Estimates, from a fitted model

Columns: ML-estimated heat of formation [eV atom⁻¹]; ML-estimated modulus of compression [gigapascals]; ML-estimated θ_D [K]; ML-estimated thermal conductivity [W/(cm K)]; ML-estimated highest phonon frequency [cm-1]
INdO: -2.98 39.0 200 0.0286 451
Mg₆Fe₇: 0.05 79 400 0.184 334
FeAsS4 (space group Cmcm): -0.30 33.5 300 0.0408 463
Rb3WBr7: -1.40 12.2 120 0.0067 230
ZnFe₂: -0.02 128 390 0.332 281
SrRu: 0.12 41.6 180 0.208 253
As₀.₂₉P₀.₇₁: -0.03 29.3 270 0.135 447
K₇PbI₃Cl₆O₉: -1.37 18.7 180 0.0059 660
VRh₂: -0.32 236 420 0.226 253
Mg2Si2AgNO5: -2.45 112 520 0.0237 1097
GdRu₃: -0.11 173 250 0.152 257
Cu₃Rh₅: 0.03 201 390 0.61 252
iron(III) sulfide: -0.54 62 380 0.051 409
ytterbium trihydride: -0.51 56 350 0.052 1538
Yb₂Sn₂Se₇: -1.08 46.1 190 0.0076 218
SbO: -1.20 37.7 250 0.0354 561
NaCaCl₃: -2.49 24.6 270 0.0157 267
Nb₂Te₃: -0.55 57 200 0.0210 260
Mo1.3Pt0.7: -0.22 284 370 0.193 275
Sc₂MnRh₂O₈: -2.34 204 510 0.0404 699
Br₃Cl₂Sb: -0.62 8.2 110 0.0086 363
CuPd2: -0.08 173 290 0.88 225
barium gadolinium tantalate: -3.45 148 390 0.0283 774
YGeSe: -1.41 73 300 0.121 240